Estimated by a model fitted to DFT

Calculations on AuZn(100) [Pm-3m] deposited on BeO(10-10) [P6_3mc] with ML-estimated r²SCAN+rVV10 (remark: this method failed a lab check: work of separation) yield an ideal work of separation of 0.8 J/m2. With ML-estimated r²SCAN+rVV10, we obtain for Pd3Sn(110) [Pm-3m] deposited on Gd2BiO2(001) [I4/mmm] an ideal work of separation of 3.17 J/m2. With ML-estimated r²SCAN+rVV10, we obtain for Nb2B3(111) [Cmcm] deposited on TaN(10-10) [P-6m2] an ideal work of separation of 2.12 J/m2. With ML-estimated r²SCAN+rVV10, we obtain for Fm-3m Ag(111) on Pm-3m YAg(110) an ideal work of separation of 2.27 J/m2.